Learned estimates of DFT results for possibly hypothetical materials (not simulated directly)

When the (103) surface of ErRh3Be2 in Imma is calculated with ML-r²SCAN, the work function is 4.3 eV. We ran ML-r²SCAN+D3 on amorphous Ge35Se65 (remark: a learned potential made the glass) and found that its estimated gap without tail states is 1.6 eV. We ran ML-HSE on ReAsSe in Pc, monoclinic and found that its estimated band gap is 1.2 eV. We ran an ML model of a dielectric-dependent hybrid+SOC on the LaAl0.75In0.25O3/BaTiO3 heterojunction grown on La0.5Y0.5ScO3(001) (remark: this method failed a lab check) and found that its hole barrier from the first layer into the second is -0.3 eV.